Estimates from a network trained on simulations for materials that may not exist:

According to ML-r²SCAN+rVV10, a (21-30) slab of hexagonal Ca5Ga12Sn3Se3 (calcium gallium tin selenide) (P-6m2, hexagonal) has a surface energy σ of 0.85 J m⁻².
At the ML-r²SCAN+rVV10 level, the (110) surface of Ti3Zn2Bi (I4/mmm) shows a surface energy σ of 1.22 J m⁻².
At the ML-r²SCAN+rVV10 level, a (113)-oriented tetragonal Si2NiTe9Ir4 surface (P-42c, tetragonal) shows a surface energy σ of 0.89 J m⁻².
According to ML-r2SCAN, a (01-12) slab of rhombohedral Mn3W10C13 (manganese tungsten carbide) (R-3m, rhombohedral) has a surface energy σ of 3.25 J m⁻².
At the ML-r2SCAN level, a (011) slab of monoclinic Th2HfO6 (thorium hafnium oxide) (P2/c, monoclinic) shows a surface energy σ of 1.12 J m⁻².
According to ML-r2SCAN, a (331) slab of cubic LuRu2Ga intermetallic (Fm-3m, cubic) has a surface energy σ of 1.60 J m⁻².
At the ML-r2SCAN level, a (001) slab of orthorhombic LiBaLaTe3 (lithium barium lanthanum telluride) (Cmcm, orthorhombic) shows a surface energy σ of 0.41 J m⁻².
At the ML-PBEsol level, a (0001) slab of rhombohedral Nb3Mn intermetallic (R-3m, rhombohedral) shows a surface energy σ of 2.61 J m⁻².
According to ML-r2SCAN, a (221)-oriented monoclinic MnSiAsP surface (Cc, monoclinic) has a surface energy σ of 0.87 J m⁻².
According to ML-r2SCAN, a (010)-oriented orthorhombic PbMg(TeO3)2 surface (P212121, orthorhombic) has a surface energy σ of 0.48 J m⁻².
At the ML-r²SCAN+rVV10 level, a (010)-oriented monoclinic ordered Mg0.5Zn0.5SiP2 surface (Pc, monoclinic) shows a surface energy σ of 0.97 J m⁻².
At the ML-r²SCAN+rVV10 level, a (001)-oriented triclinic C24H26N4 surface (P-1, triclinic) shows a surface energy σ of 0.10 J m⁻².
At the ML-r2SCAN level, a (0001) slab of trigonal Fe7Ni2 intermetallic (P-3m1, trigonal) shows a surface energy σ of 2.51 J m⁻².
According to ML-r2SCAN, a (111) slab of tetragonal MnCo2Ga3 intermetallic (P4/mmm, tetragonal) has a surface energy σ of 1.56 J m⁻².
According to ML-r²SCAN+rVV10, a (100)-oriented monoclinic H18C14N2O5 surface (P21/c, monoclinic) has a surface energy σ of 0.13 J m⁻².
According to ML-r²SCAN+rVV10, the (041) surface of SrBiO2(NO3) (Cm) has a surface energy σ of 0.48 J m⁻².
According to ML-r²SCAN+rVV10, a (0001)-oriented trigonal Hf4CO surface (P-3m1, trigonal) has a surface energy σ of 1.80 J m⁻².
According to ML-PBEsol, a (10-13) slab of hexagonal Co2MgGa intermetallic (P63/mmc, hexagonal) has a surface energy σ of 1.59 J m⁻².
According to ML-r2SCAN, the (110) surface of Rb2CuVTe4 (I-42m) has a surface energy σ of 0.17 J m⁻².
According to ML-r2SCAN, a (0001) slab of hexagonal DyGaSn intermetallic (P63mc, hexagonal) has a surface energy σ of 1.12 J m⁻².
According to ML-r2SCAN, a (101)-oriented monoclinic C8H13NO3 surface (P21, monoclinic) has a surface energy σ of 0.09 J m⁻².
According to ML-r²SCAN+U+rVV10, a (11-1) slab of monoclinic BiFeO3 (bismuth iron oxide) (Pm, monoclinic) has a surface energy σ of 1.08 J m⁻².
According to ML-r²SCAN+rVV10, a (100) slab of orthorhombic BaAgCuSe2 (barium silver copper selenide) (Pnma, orthorhombic) has a surface energy σ of 0.68 J m⁻².
According to ML-r2SCAN, a (201) slab of monoclinic NiAu2O5 (nickel gold oxide) (C2, monoclinic) has a surface energy σ of 0.61 J m⁻².